S3Te2 (R-3m, #166)
functional: ML-r2SCAN meta-GGA
room-temperature resistivity: 73 micro-ohm cm

NNbV (P4/nmm, #129)
functional: ML-r2SCAN meta-GGA
room-temperature resistivity: 18 micro-ohm cm

Ge4NZr5 (R-3m, #166)
functional: ML-r2SCAN meta-GGA
room-temperature resistivity: 65 micro-ohm cm

Ge5Nb2Pt9 (P6_3/mmc, #194)
functional: ML-PBEsol + spin-orbit coupling
room-temperature resistivity: 92 micro-ohm cm

Rh5O7 (C2/m)
functional: ML-r2SCAN meta-GGA
room-temperature resistivity: 47 micro-ohm cm

C3Ta2Zr2 (C2/m, #12)
functional: ML-r2SCAN meta-GGA
room-temperature resistivity: 20 micro-ohm cm

Al5Au3CuK6O3 (Cmcm, #63)
functional: ML-r2SCAN meta-GGA
room-temperature resistivity: 37 micro-ohm cm

TaTe5 (Cmcm)
functional: ML-r2SCAN meta-GGA
room-temperature resistivity: 76 micro-ohm cm

KNi12Sc11Y3 (Imma, #74)
functional: ML-DFT (PBEsol)
room-temperature resistivity: 37 micro-ohm cm

La6AuZn2 (Fmmm)
functional: ML-r2SCAN meta-GGA
room-temperature resistivity: 106 micro-ohm cm

NiScY (P2_1/m, #11)
functional: ML-r2SCAN meta-GGA
room-temperature resistivity: 124 micro-ohm cm

B5FeHf3 (P-62m, #189)
functional: ML-r2SCAN meta-GGA
room-temperature resistivity: 28 micro-ohm cm